{"compound": "amorphous La47As46Ti7 oxynitride with 23% N", "method": "an ML model of a learned potential", "density [g/cm3]": 5.25}
{"compound": "Sr2LaCu2GaO7", "space_group": "Ima2", "method": "ML-r2SCAN", "average electron effective mass [m0]": 1.03}
{"compound": "Sm3GaO6", "space_group": "Cmc21", "system": "(112) surface", "method": "ML-r²SCAN+rVV10", "surface energy per unit area [J m⁻²]": 1.40}
{"compound": "BaSc2Ga4Cu", "space_group": "P3m1", "method": "ML-r2SCAN", "estimated band-gap energy [eV]": 0.00}
{"compound": "Na2RhCuH6", "space_group": "P-3m1", "method": "ML-HSE06", "estimated band-gap energy [eV]": 1.76}
{"compound": "PdVTe6", "space_group": "P-1", "system": "(001) surface plane", "method": "ML-r²SCAN+rVV10", "work function [eV]": 4.77}
{"compound": "Ga31SbO48", "space_group": "P1", "method": "ML-r2SCAN", "estimated band-gap energy [eV]": 1.35}
{"compound": "Zr6Rh2Ag", "space_group": "I4/mmm", "system": "(109) surface plane", "method": "ML-r2SCAN", "surface energy per unit area [J m⁻²]": 1.70}
{"compound": "glassy TaLaZrON (27.9 at.% Ta, 4.4 at.% La, 1.3 at.% Zr, 41.2 at.% O and 25.2 at.% N)", "method": "ML-r²SCAN with HSE06's shift", "remark": "a learned potential made the glass; this method failed a lab check", "estimated Tauc bandgap Eg [eV]": 3.38}
{"compound": "Pd7Te4", "space_group": "P21212", "method": "ML-r2SCAN", "bulk modulus B0 [GPa]": 110}
{"compound": "LaMg3Rh", "space_group": "P21/m", "system": "(001) surface plane", "method": "ML-BEEF-vdW, on RPBE's structures", "OH adsorption energy (BEEF-vdW) [eV]": -1.85}
{"compound": "TiNiSb2", "space_group": "P4/nmm", "system": "(101) surface plane", "method": "ML-RPBE", "E_ads(O) from RPBE [eV]": -0.90}
{"compound": "Mg2IrCu", "space_group": "P4/mmm", "method": "ML-r2SCAN", "ΔEf [eV/atom]": -0.26}
{"compound": "CsPaIrO6", "space_group": "Imma", "system": "(101) surface, from the bulk band edges", "method": "ML-HSE06", "IP [eV]": 6.10}
{"compound": "TaPt6In", "space_group": "P4/mmm", "method": "ML-r2SCAN", "shear modulus μ [GPa]": 92}
{"compound": "YMn2RuGa4", "space_group": "R-3m", "method": "ML-r2SCAN", "ΔEf [eV/atom]": -0.42}
{"compound": "ZrNiAuAl", "space_group": "P63mc", "method": "ML-r2SCAN", "bare plasma frequency ωpl [eV]": 3.13}
{"compound": "YIn7O12", "space_group": "R-3", "method": "ML-r2SCAN", "shear modulus μ [GPa]": 65}
{"compound": "HfTi3Zn2GeO12", "space_group": "P1", "system": "(10-1) surface, from the bulk band edges", "method": "ML-r2SCAN", "IP [eV]": 7.24}
{"compound": "La4Ni5Si4O22", "space_group": "C2/m", "system": "(101) surface plane", "method": "ML-r2SCAN", "work function [eV]": 5.86}
{"compound": "Pb3O2Br2", "space_group": "Pnma", "method": "ML-r²SCAN+rVV10", "estimated band-gap energy [eV]": 2.81}
{"compound": "3C-SiC(001)/PtGe interface", "method": "ML-r2SCAN", "γ_int [J m⁻²]": 0.83}
{"compound": "Ba7AgAu4", "space_group": "Cm", "system": "(11-1) surface plane", "method": "ML-r2SCAN", "surface energy per unit area [J m⁻²]": 0.38}
{"compound": "LaNi4Rh", "space_group": "Cmmm", "system": "(111) surface plane", "method": "ML-r2SCAN", "work function [eV]": 3.79}
{"compound": "amorphous As80Ta20 oxide", "method": "an ML model of a learned potential", "density [g/cm3]": 4.37}
{"compound": "cadmium telluride", "space_group": "P63mc", "system": "F-for-Te substitution, optimal growth conditions for forming the defect", "method": "ML-r²SCAN+rVV10 with HSE06 band edges", "remark": "further charges may be stable", "formation energy for EF in the middle of the band gap [eV]": 1.37}
{"compound": "ordered LiGa0.5Al0.5O2", "space_group": "P-3m1", "system": "Ho-for-Ga substitution", "method": "ML-r²SCAN with HSE06 band edges", "remark": "further charges may be stable; 4f levels left out", "ε(+/0) − Ev [eV]": 0.91}
{"compound": "HfRuIrIn", "space_group": "F-43m", "system": "neutral vacant Ir site, Ir-rich limit", "method": "ML-r2SCAN", "ΔEf [eV]": 1.53}
{"compound": "ordered Sr3.75Ca1.25Cu2Au", "space_group": "Cmcm", "method": "ML-r2SCAN", "bare plasma frequency ωpl [eV]": 1.97}
{"compound": "amorphous SiO2/HfO2 with a mixed-oxide dipole layer (50% Gd, 50% Sn)", "method": "ML-r2SCAN", "remark": "a learned potential made the glass; this method failed a lab check; the HfO2 is largely crystalline", "gate threshold voltage shift [V]": -0.231}
{"compound": "Na2ZnSi2S6", "space_group": "Cc", "method": "ML-r²SCAN+rVV10, without spin-orbit coupling, over all directions", "average electron effective mass [m0]": 0.68}
{"compound": "Zn0.5Cd0.5Se/GaSb interface on InAs0.6875P0.3125(110)", "method": "ML-HSE06 + SOC", "remark": "this method failed a lab check", "CBO (GaSb relative to Zn0.5Cd0.5Se) [eV]": 0.69}